Estimated by a model fitted to DFT

1. Sc(0001)/YTaO4(−111) interface: ML-estimated r2SCAN+rVV10 (remark: this method failed a lab check: a work of adhesion's change between two substrates) reversible work per unit area to separate the interface into two free surfaces 2.15 J/m²
2. Mo(110)/Pt-terminated PtCoO2(0001) interface: ML-estimated r2SCAN+rVV10 (remark: this method has passed no lab check, and failed one on pairs that react) reversible work per unit area to separate the interface into two free surfaces 6.61 J/m²
3. L12 CuAu3(100)/rock-salt HoS(100) interface: ML-estimated r2SCAN+rVV10 work per unit area to separate the interface into two free surfaces 2.04 J/m²
4. F-43m ZnSe(110) on R-3m CuInO2(11-20): ML-estimated r2SCAN+rVV10 work per unit area to separate the interface into two free surfaces 1.02 J/m²
5. tetragonal Zr2Si(001)/cubic LaCd(110) interface: ML-estimated r2SCAN+rVV10 work per unit area to separate the interface into two free surfaces 2.42 J/m²
6. cubic PtAl(100)/orthorhombic SrSi6N8(100) interface: ML-estimated r2SCAN+rVV10 (remark: this method failed a lab check: work of separation) work per unit area to separate the interface into two free surfaces 2.59 J/m²
7. fcc Rh(111)/orthorhombic W2C(101) interface: ML-estimated r2SCAN+rVV10 work per unit area to separate the interface into two free surfaces 4.94 J/m²
8. Al(111)/Ti-terminated Ti2AlC(0001) interface: ML-estimated r2SCAN+rVV10 (remark: this method has passed no lab check, and failed one on pairs that react) reversible work per unit area to separate the interface into two free surfaces 3.74 J/m²